Estimates, from a fitted model

Columns: ML-estimated formation enthalpy [eV per atom]; ML-estimated volume per atom [Å³ per atom]; ML-estimated bulk modulus K [GPa]; ML-estimated shear modulus G [GPa]
Cmcm ZnTeO$_4$ is -1.37 11.4 130 63
SbF$_5$ (antimony pentafluoride) is -2.26 15.1 14.2 14
Rb2GeCl6 is -1.66 27 13.2 6.8
Lu3Rh4 is -0.83 18.2 138 45
Co2Pd11 is -0.03 14.3 188 59
YGa$_{0.8}$Al$_{1.2}$ is -0.65 21 76 57
NaErF$_4$ (sodium erbium fluoride) is -4.00 12.6 76 34
Ni$_{0.1}$Fe$_{0.9}$N$_{0.91}$ is -0.17 9.8 194 68
Bi$_3$Ir is -0.13 28 80 31
W$_{24}$AgTa$_3$Dy is 0.02 16.5 268 120
LiH$_2$SBr is -0.83 17.4 15.6 7.8
CsRhF$_4$·2H$_2$O is -1.69 12.6 23.1 12
Na6CoO4 is -1.49 14.6 55 24
BeAsP is -0.33 17.1 78 60
N$_6$Sc is 0.05 14.0 31.4 17
Rh3CeCl3O5 is -1.62 15.3 87 35